Approximate values from a learned model (not simulated directly)

formula	space group	theory	ρλ figure of merit along the worst transport axis [×10⁻¹⁶ Ω m²]
Ge4IrAu5	#123	ML-r2SCAN	15.0
Mn2Pd3In	#10	ML-r2SCAN	35.9
Mn6V18Ga3GeMo4	#160	ML-r2SCAN	31.8
ZrTa4Nb5	#123	ML-r2SCAN	12.9
Ta8RhPd3	P4/mmm	ML-r2SCAN	24.5
MgNb2In4Pd4	#63	ML-r2SCAN	40.9
Sc2Pt3Ga9	#15	ML-r2SCAN	57
Zr5In10Ga9TeS2	P-3m1	ML-r2SCAN	90
Ta2OSi	#166	ML-r2SCAN	29.2
Ta2GaAl	P4/mmm	ML-r2SCAN	12.2
Ca2Ru9B36Ge	#8	ML-r2SCAN	63
TlBi3	R-3m	ML-r2SCAN+rVV10	19.3
BPt4In3	P4/mmm	ML-r2SCAN	18.9
YScCu2Ga2	#129	ML-r2SCAN	22.0
Cu2MgSbS4	#121	ML-r2SCAN+rVV10	97
LaMnMoRh6	#189	ML-r2SCAN	19.3
Ni5InGa2	#139	ML-r2SCAN	11.9
Zr2NiSb5Rh2Au	Cmmm	ML-r2SCAN+rVV10	45.9
Nb3WB7	#149	ML-r2SCAN	12.0
LaSe12	#139	ML-r2SCAN	285
Ta2NiSi	#38	ML-r2SCAN	17.8
Mg3Pt3CuZn2	P-62m	ML-r2SCAN	15.9
OsCoB2	#31	ML-r2SCAN	24.2
SrCu3Zn2	#63	ML-r2SCAN	20.8